{"compound": "SiO₂/HfO₂ (amorphous, oxide dipole layer with Cs/Po = 75/25)", "method": "ML-r²SCAN", "remark": "a learned potential made the glass; this method failed a lab check; the HfO2 is largely crystalline", "V_th shift [V]": -1.94}
{"compound": "amorphous SiO2/HfO2 with an oxide layer of 50% B and 50% Eu", "method": "ML-r²SCAN", "remark": "a learned potential made the glass; this method failed a lab check; the HfO2 is largely crystalline", "V_th shift [V]": -0.34}